Properties predicted by machine learning for real and hypothetical materials (not first-principles results)

ML-DFT (r2SCAN) run on Lu3SnSe2 [Immm] finished: ħω_p = 4.11 eV
ML-DFT (r2SCAN) run on Al2SnTe [I-42d] finished: electronic contribution to the dielectric constant from r2SCAN = 11.2
ML-r²SCAN+rVV10 run on BaRa2P2 [#194], (10-11)-oriented surface, from the bulk band edges finished: VBM depth below vacuum = 2.36 eV
ML-DFT (r2SCAN) run on ScPt6Ga [#123], (101)-oriented surface finished: surface formation energy = 1.93 J/m^2
ML-r²SCAN+rVV10 with HSE06 band edges run on tetragonal ZrH2(101)/monoclinic Cu2SiS3(010) (remark: this method failed a lab check) finished: electron injection barrier = 1.29 eV
ML-r²SCANh run on Sc(N3)2 [Fddd] finished: ε_s = 9.2
ML-r²SCAN+rVV10 run on I4/m CsAgO(110) on I-42d SiO2(101) (remark: this method failed a lab check) finished: work of separation W_sep = 1.23 J/m^2
ML-r²SCAN+rVV10 with HSE06 band edges run on ε-GaSe(0001)/trigonal BaMg2P2(0001) heterojunction finished: band offset VBM(GaSe) − VBM(BaMg2P2) = -1.10 eV
ML-DFT (r2SCAN) run on Rb2MgZn2Si2H10 [P-1], (2-11) surface finished: surface formation energy = 0.18 J/m^2
ML-r²SCAN+rVV10 with HSE06 band edges run on orthorhombic InOF(101)/cubic GaN(110) heterojunction finished: band offset VBM(InOF) − VBM(GaN) = -1.64 eV
ML-HSE06+SOC run on AlAsSb (Sb content 12.5%)/In0.3125Al0.25Ga0.4375As heterojunction on a (001) In0.875Al0.125As substrate (remark: this method failed a lab check) finished: band offset VBM(AlAs0.875Sb0.125) − VBM(In0.3125Al0.25Ga0.4375As) = -0.19 eV
ML-DFT (r2SCAN) run on LiCuGe [#129] finished: heat of formation = -0.17 eV atom⁻¹
ML-r²SCAN+rVV10 run on Ag2ZnGeS4 [#58], temperature: 300 finished: average lattice thermal conductivity κ_L at 300 K without isotope scattering (Boltzmann transport equation, r2SCAN) = 0.64 W/m-K
ML-DFT (r2SCAN) run on NiPb/a-Al2O3 (remark: a learned potential made the glass; this method failed a lab check) finished: effective metal work function = 4.15 eV
ML-DFT (r2SCAN) run on ZrTi2AgN [P4/mmm] finished: estimated electronic band gap = 0.00 eV
ML-r²SCAN+D3 run on amorphous As31Si15S54 (remark: a learned potential made the glass) finished: energy of formation per atom = -0.30 eV atom⁻¹